These calculated values have been blurred a little, so none is exact

With approximate HSE06, we obtain for a complex of substitutional Al on the Si sublattice and a missing N atom in β-Si3N4 a transition level below conduction band (+2/0) of 4.88 eV.
With approximate r2SCAN, we obtain for N on C moving with a neighbouring V_C [+2] in SiC (4H, unpaired electrons: 1) a migration energy (within the (0 0 1) plane) of 4.53 eV.
Calculations on the C_O-Li_Ga pair in β-Ga2O3 with approximate HSE06 (remark: C_O–Li_Ga(0) has rearranged away from the named sites) yield a binding energy (positive if they attract) (between neutral defects) of 4.16 eV.
Calculations on an Al_Ga substitution paired with an As_N substitution in wurtzite GaN (space group P63mc) with approximate HSE06 yield a binding energy of the +2 complex of -0.42 eV.
With approximate HSE06, we obtain for the 1NN complex of the Zr-on-Hf substitution with one Y atom in place of a host Hf atom in polar orthorhombic HfO2 (space group Pca21) a binding energy for Y_Hf(-1) + Zr_Hf(0) → Y_Hf–Zr_Hf(-1) of -0.21 eV.
Calculations on Hf_i(+2) in Ge (space group Fd-3m) (diamond-cubic, unpaired electrons: 2) with approximate HSE06 yield an energy barrier for diffusion (excluding formation) (in all three dimensions) of 1.95 eV.
Calculations on beryllium at an aluminum site paired with a hydrogen interstitial in wurtzite AlN with approximate HSE06 yield a charge-neutral pair binding energy of 4.75 eV.
Calculations on the +1 state of vacancy-mediated N_O (V_O partner) in TiO2 (anatase) with approximate HSE06 (remark: The lowest form's or the saddle's largest moves, in the smaller cell and then in HSE06, add up to over 0.8 Å, so HSE06's value is less sure) yield a rate-limiting migration barrier (along [0 1 0]) of 1.43 eV.
With approximate r2SCAN, we obtain for Si(Ag) diffusing via V(Ag) in fcc Ag a diffusion barrier (in all three dimensions) of 0.07 eV.
Calculations on interstitial Al, q = +3 in GeO2 (space group P3121) (α-quartz) with approximate HSE06 yield a migration barrier (along [0 0 1]) of 0.26 eV.
Calculations on the Ga_Al-Cu_i complex in α-Al2O3 with approximate HSE06 yield a position of the +2/+1 level above the VBM of 3.01 eV.
With approximate HSE06, we obtain for the C_As-In_Ga pair in ZB GaAs an energy lowering upon pairing, C_As(-1) + In_Ga(0) → C_As–In_Ga(-1) of 0.12 eV.